Surrogate-model predictions

## W(110) (Pm$\bar{3}$n)/Zr$_2$Se(100) (Pnnm)
estimated r²SCAN+rVV10 results
work of separation: 2.82 J/m²

## CuPd(110)/BN(110) (zinc blende type)
estimated r²SCAN+rVV10 results
remark: this method failed its lab check
work of separation: 1.62 J/m²

## CuPd(110)/wurtzite-structured AlN(11$\bar{2}$0)
estimated r²SCAN+rVV10 results
remark: this method failed its lab check
work of separation: 2.2 J/m²

## R3m CsGeI3(11-20) on Fm-3m NaCl(100)
estimated r²SCAN+rVV10 results
work of separation: 0.14 J/m²

## P63/mmc Pm(0001) on 6H SiC(0001)B
estimated r²SCAN+rVV10 results
remark: this method failed a lab check: work of separation
work of separation: 4.2 J/m²

## Fm-3m Na2S(111) on P4mm BaTiO3(210)
estimated r²SCAN+rVV10 results
work of separation: 0.9 J/m²

## VIr$_3$(111) (Pm$\bar{3}$m)/W(100) (Im$\bar{3}$m)
estimated r²SCAN+rVV10 results
work of separation: 5.77 J/m²

## TiSi$_2$(001) (Fddd)/Pd(110) (Fm$\bar{3}$m)
estimated r²SCAN+rVV10 results
work of separation: 4.25 J/m²

## Pd$_2$Si(10$\bar{1}$0) (P$\bar{6}$2m)/TiW(110) (Fd$\bar{3}$m) [bcc (110)]
estimated r²SCAN+rVV10 results
work of separation: 4.32 J/m²

## BaSnF6(01-12) [R-3]/KBiS2(11-20) [R-3m] interface
estimated r²SCAN+rVV10 results
work of separation: 0.42 J/m²

## IrSi(010) (Pnma)/TaN(10$\bar{1}$1) (P$\bar{6}$m2)
estimated r²SCAN+rVV10 results
work of separation: 4.21 J/m²

## Ta$_2$AlC(0001) (P6$_3$/mmc)/YCu$_5$(11$\bar{2}$1) (P6/mmm)
estimated r²SCAN+rVV10 results
work of separation: 4.14 J/m²

## Hf$_3$AlN(001) (Cmcm)/V$_3$Si(111) (Pm$\bar{3}$n)
estimated r²SCAN+rVV10 results
work of separation: 4.06 J/m²

## NiAl(110) (Pm$\bar{3}$m)/KH(100) (Fm$\bar{3}$m)
estimated r²SCAN+rVV10 results
remark: this method failed a lab check: work of separation
work of separation: 0.49 J/m²

## Zr$_3$Te(110) (I$\bar{4}$)/ZrTe$_3$(001) (P2$_1$/m)
estimated r²SCAN+rVV10 results
work of separation: 2.68 J/m²

## Fd-3m YNi2(111) on Pnma PbCl2(001)
estimated r²SCAN+rVV10 results
remark: this method failed a lab check: work of separation
work of separation: 2.02 J/m²